Machine-learning estimates, not calculations

With surrogate r2SCAN+rVV10, we obtain for P-421c Pd4S(100) on Cmce Bi2TeO6(110) (remark: this method failed a lab check: work of separation) a work of separation of 1.65 J/m².

With surrogate r2SCAN+rVV10, we obtain for Pm-3m Ni3Si(111) on Fd-3m ScNi2(111) a work of separation of 4.51 J/m².

Calculations on tantalum disilicide (0001)/titanium hydride (101) with surrogate r2SCAN+rVV10 yield a work of separation of 2.85 J/m².

Calculations on barium zirconate (100)/zirconium triselenide (001) with surrogate r2SCAN+rVV10 yield a work of separation of 0.45 J/m².